At the ML-HSE06 level, monoclinic Ca5Hf3Pd2Se15 in P2/m shows an estimated energy band gap of 0.52 eV. At the ML-HSE06 level, trigonal TlCrZnBr6 in P312 shows an estimated energy band gap of 2.37 eV. According to ML-HSE06, MgAg2Zn8 in C2/m has an estimated energy band gap of 0.00 eV. At the ML-HSE06 level, tetragonal Na17Mg9CdOF35 in I4mm shows an estimated energy band gap of 4.64 eV. According to an ML model of an optimally tuned hybrid with spin-orbit coupling, hexagonal Ca2Sn3O8 in P6_122 has an estimated energy band gap of 5.22 eV. At the ML-HSE06 level, triclinic C12H12N2O3 in P-1 shows an estimated energy band gap of 3.22 eV. At the ML-HSE06 level, C7H12BrCuN5O6 in P-1 shows an estimated energy band gap of 3.71 eV. At the ML-HSE06 level, orthorhombic SrCuMn2O5 in Pnma shows an estimated energy band gap of 2.65 eV. At the ML-HSE06 level, rhombohedral Ag3In2(AsO4)3 in R-3c shows an estimated energy band gap of 2.38 eV. At the ML-HSE06 level, LiSrPaS4 in Imma shows an estimated energy band gap of 2.82 eV. According to ML-HSE06+D3, monoclinic DySb15Br48 in Cm (remark: 4f levels left out) has an estimated energy band gap of 3.22 eV. At the ML-HSE06 level, tetragonal CrRh6Hf in P4/mmm shows an estimated energy band gap of 0.00 eV. According to ML-HSE06, Np4PuS10 in I4/m has an estimated energy band gap of 1.27 eV. According to ML-DD-RSH-CAM with spin-orbit coupling, tetragonal KCuCo2Se4 in I-4 has an estimated energy band gap of 1.43 eV. At the ML-HSE06 level, V2Cd2In2P2O15 in P23 shows an estimated energy band gap of 4.56 eV. According to ML-HSE06, trigonal AgSrCrF6 in P312 has an estimated energy band gap of 4.91 eV.